According to ML-r2SCAN+rVV10 with HSE06 band edges, cubic barium telluride (100) on top of cubic silver hexafluoroantimonate (100) has an E$_v$(BaTe) - E$_v$(AgSbF$_6$) of 3.24 eV.
According to ML-r2SCAN+rVV10 with HSE06 band edges, Fm-3m CeO2(110) on Pm-3m BaSnO3(110), fit 2 has an E$_v$(CeO$_2$) - E$_v$(BaSnO$_3$) of 0.28 eV.
According to ML-r2SCAN+rVV10 with HSE06 band edges, P21/m In6S7(101) on Fd-3m Si(100) has an E$_v$(In$_6$S$_7$) - E$_v$(Si) of 0.16 eV.
At the ML-r2SCAN+rVV10 with HSE06 band edges level, tetragonal CsAuCl$_3$ (100) on top of cubic yttrium dititanate (110) shows an E$_v$(CsAuCl$_3$) - E$_v$(Y$_2$Ti$_2$O$_7$) of 0.81 eV.
According to ML-r2SCAN+rVV10 with HSE06 band edges, hexagonal gallium(II) sulfide (0001) on top of cubic strontium oxide (100) has an E$_v$(GaS) - E$_v$(SrO) of -0.91 eV.
According to ML-r2SCAN+rVV10 with HSE06 band edges, Cmcm InVO4(010) on R3c LiNbO3(11-20) has an E$_v$(InVO$_4$) - E$_v$(LiNbO$_3$) of -0.18 eV.
At the ML-r2SCAN+rVV10 with HSE06 band edges level, vacancy-ordered double perovskite cesium zirconium chloride (110) on top of rhombohedral RbDyO$_2$ (0001) (remark: 4f levels left out) shows an E$_v$(Cs$_2$ZrCl$_6$) - E$_v$(RbDyO$_2$) of -3.90 eV.
At the ML-r2SCAN+rVV10 with HSE06 band edges level, tetragonal Cu$_2$ZnSiTe$_4$ (110) on top of β-TeO$_3$ (01$\bar{1}$2) shows an E$_v$(Cu$_2$ZnSiTe$_4$) - E$_v$(TeO$_3$) of 2.89 eV.
According to ML-r2SCAN+rVV10 with HSE06 band edges, orthorhombic strontium stannate (010) on top of tetragonal copper indium diselenide (110) has an E$_v$(SrSnO$_3$) - E$_v$(CuInSe$_2$) of -2.35 eV.
At the ML-r2SCAN+rVV10 with HSE06 band edges level, Fm-3m GeTe(100) on I4/m Ga2Te5(121) shows an E$_v$(GeTe) - E$_v$(Ga$_2$Te$_5$) of 1.05 eV.
At the ML-r2SCAN+rVV10 with HSE06 band edges level, cubic cadmium selenide (110) on top of hexagonal Al$_5$C$_3$N (0001) shows an E$_v$(CdSe) - E$_v$(Al$_5$C$_3$N) of -0.55 eV.
At the ML-r2SCAN+rVV10 with HSE06 band edges level, orthorhombic platinum dioxide (100) on top of cubic silver bromide (100) shows an E$_v$(PtO$_2$) - E$_v$(AgBr) of -0.35 eV.
According to ML-r2SCAN+rVV10 with HSE06 band edges, F-43m ZnSe(110) on P-3m1 Ba3MgNb2O9(01-11), fit 3 has an E$_v$(ZnSe) - E$_v$(Ba$_3$MgNb$_2$O$_9$) of 1.98 eV.
According to ML-r2SCAN+rVV10 with HSE06 band edges, tetragonal neodymium oxybromide (001) on top of cubic rubidium oxide (111) (remark: 4f levels left out) has an E$_v$(NdOBr) - E$_v$(Rb$_2$O) of -4.25 eV.
According to ML-r2SCAN+rVV10 with HSE06 band edges, silicon carbide (110) (F$\bar{4}$3m) on top of cubic hafnium oxide (111), fit 2 has an E$_v$(SiC) - E$_v$(HfO$_2$) of 2.00 eV.
According to ML-r2SCAN+rVV10 with HSE06 band edges, monoclinic arsenic telluride (001) on top of trigonal praseodymium oxysulfide (01$\bar{1}$1) (remark: 4f levels left out) has an E$_v$(As$_2$Te$_3$) - E$_v$(Pr$_2$O$_2$S) of 1.29 eV.
According to ML-r2SCAN+rVV10 with HSE06 band edges, zircon-type tantalum borate (110) on top of cubic gallium nitride (110) has an E$_v$(TaBO$_4$) - E$_v$(GaN) of -2.08 eV.
At the ML-r2SCAN+rVV10 with HSE06 band edges level, trigonal magnesium antimonide (10$\bar{1}$1) on top of cubic sodium sulfide (111) shows an E$_v$(Mg$_3$Sb$_2$) - E$_v$(Na$_2$S) of 2.60 eV.
According to ML-r2SCAN+rVV10 with HSE06 band edges, P-6m2 GaSe(0001) on Pnna GeAsSe(001) has an E$_v$(GaSe) - E$_v$(GeAsSe) of 0.59 eV.
According to ML-r2SCAN+rVV10 with HSE06 band edges, cubic gallium arsenide (100) on top of cubic perovskite strontium manganite (111) has an E$_v$(GaAs) - E$_v$(SrMnO$_3$) of 1.67 eV.
According to ML-r2SCAN+rVV10 with HSE06 band edges, R-3m TlSbTe2(0001) on P42/nmc Zn3P2(001) has an E$_v$(TlSbTe$_2$) - E$_v$(Zn$_3$P$_2$) of -0.20 eV.
According to ML-r2SCAN+rVV10 with HSE06 band edges, orthorhombic perovskite gadolinium orthogallate (100) on top of orthorhombic copper cadmium germanium sulfide (110) (remark: 4f levels left out) has an E$_v$(GdGaO$_3$) - E$_v$(Cu$_2$CdGeS$_4$) of -2.43 eV.
At the ML-r2SCAN+rVV10 with HSE06 band edges level, P63/mmc AgAlO2(10-10) on I-42d ZnSnAs2(100) shows an E$_v$(AgAlO$_2$) - E$_v$(ZnSnAs$_2$) of -2.05 eV.
According to ML-r2SCAN+rVV10 with HSE06 band edges, rhombohedral antimony telluride (0001) on top of orthorhombic K$_2$PtS$_2$ (011) has an E$_v$(Sb$_2$Te$_3$) - E$_v$(K$_2$PtS$_2$) of 0.08 eV.
According to ML-r2SCAN+rVV10 with HSE06 band edges, Fm-3m SrS(100) on P63/mmc AgCoO2(0001) has an E$_v$(SrS) - E$_v$(AgCoO$_2$) of -1.30 eV.
According to ML-r2SCAN+rVV10 with HSE06 band edges, rhombohedral copper aluminum oxide (01$\bar{1}$2) on top of monoclinic arsenic telluride (001) has an E$_v$(CuAlO$_2$) - E$_v$(As$_2$Te$_3$) of -0.91 eV.
At the ML-r2SCAN+rVV10 with HSE06 band edges level, tetragonal lithium cyanamide (101) on top of hexagonal tungsten diselenide (0001) shows an E$_v$(Li$_2$CN$_2$) - E$_v$(WSe$_2$) of -0.19 eV.
At the ML-r2SCAN+rVV10 with HSE06 band edges level, cubic lead sulfide (110) on top of t-HfO$_2$ (001), fit 2 shows an E$_v$(PbS) - E$_v$(HfO$_2$) of 3.54 eV.
At the ML-r2SCAN+rVV10 with HSE06 band edges level, P-3m1 HfSe2(0001) on Pnma SrZnO2(100) shows an E$_v$(HfSe$_2$) - E$_v$(SrZnO$_2$) of -0.13 eV.
According to ML-r2SCAN+rVV10 with HSE06 band edges, orthorhombic ScAlN$_2$ (010) [wurtzite (10-10)] on top of cubic barium stannate (100) has an E$_v$(ScAlN$_2$) - E$_v$(BaSnO$_3$) of 1.74 eV.
At the ML-r2SCAN+rVV10 with HSE06 band edges level, tetragonal tin(IV) fluoride (001) on top of hexagonal beryllium oxide (10$\bar{1}$0) shows an E$_v$(SnF$_4$) - E$_v$(BeO) of -3.64 eV.
At the ML-r2SCAN+rVV10 with HSE06 band edges level, I-42m Cu2ZnSiTe4(001) on Pca21 ZrO2(110) shows an E$_v$(Cu$_2$ZnSiTe$_4$) - E$_v$(ZrO$_2$) of 3.10 eV.